Estimated by a model fitted to DFT

A complex of substitutional Ga on the Al site and substitutional Se on the O site in theta-Al2O3 (space group #12) was studied in ML-estimated HSE (remark: shallow levels aren't counted), where its (2+/+) charge transition level above the VBM equals 0.95 eV. Within surrogate HSE, a complex of substitutional C on the N site and a native N interstitial in α-GaN (remark: shallow levels aren't counted) is found to have a (3+/2+) charge transition level above the VBM of 0.4 eV. A complex of substitutional Ta on the Hf site and Cu in an interstitial position in ordered Hf0.5Zr0.5O2 (space group #7) (compositionally ordered alloy) was studied in ML-HSE (remark: shallow levels aren't counted), where its (0/−) charge transition level above the VBM equals 4.72 eV. A complex of substitutional C on the O site and substitutional W on the Sn site in rutile SnO2 (space group #136) was studied in ML-HSE (remark: shallow levels aren't counted), where its (2+/+) charge transition level above the VBM equals 1.98 eV. A complex of substitutional Ca on the Al site and substitutional La on the Al site in w-AlN was studied in ML-HSE (remark: shallow levels aren't counted), where its (2+/+) charge transition level above the VBM equals 0.19 eV. Within surrogate HSE, Cl on O's site next to Sn on Y's site in cubic Y2O3 (space group Ia-3) (remark: shallow levels aren't counted) is found to have a (2+/0) charge transition level above the VBM of 3.63 eV. Within ML-estimated HSE, interstitial Cu next to interstitial O in wurtzite BeO (space group P63mc) (remark: shallow levels aren't counted) is found to have a (−/3−) charge transition level above the VBM of 8.35 eV. Interstitial N next to interstitial vanadium (V, which isn't a vacancy) in diamond cubic Si (space group Fd-3m) was studied in estimated HSE (remark: shallow levels aren't counted), where its (+/0) charge transition level above the VBM equals 0.7 eV. A complex of F in an interstitial position and Li in an interstitial position in 4H-SiC (space group #186) was studied in ML-predicted HSE (remark: shallow levels aren't counted), where its (2+/0) charge transition level above the VBM equals 0.56 eV. A complex of H in an interstitial position and Li in an interstitial position in zinc-blende BN was studied in surrogate HSE (remark: shallow levels aren't counted), where its (2+/0) charge transition level above the VBM equals 2.9 eV. Within ML-HSE, B on Hf's site next to F on O's site in monoclinic HfO2 (space group P21/c) (remark: shallow levels aren't counted) is found to have a (−/2−) charge transition level above the VBM of 5.17 eV. Within surrogate HSE, interstitial H next to interstitial Na in zinc-blende GaAs (space group F-43m) (remark: shallow levels aren't counted) is found to have a (2+/0) charge transition level above the VBM of 0.43 eV.